Estimates, from a fitted model

compound | ML-estimated band gap [eV]
Ge2As0.5Sb1.5S4Se: 1.67
CaNiCuO3: 1.16
Ge0.33Sn0.67O2: 3.89
Na3CaFe5O10: 2.00
KNi2BiS3: 0.77
LaOBi0.8Pd0.2Se2: 0.61
NaCuP3O9 [I-43d]: 3.42
CsV(AgS2)2: 1.59
Sb2TeCd: 0.32
Zn0.91Mn0.09Te: 2.29
P3Br8: 3.51
Bi1.5Sb0.5Te2.39Se0.61: 0.21
HfS1.8Te0.2: 1.11
Cd0.92Zn0.08Se: 1.77
Sm2CuS4: 1.78
SBrIF3: 2.95
SrDy2S4: 2.92
SrAgS0.8O0.2F: 2.57
MnS0.2O0.8 [Fm-3m]: 3.28
Ag5P(S2Br)2: 2.55
Pr2O2(GeN2): 2.98
CsNbS2O7: 3.80
K2Bi2Cl6: 2.46
La5Cu6.33S6.92Te0.08O4: 2.19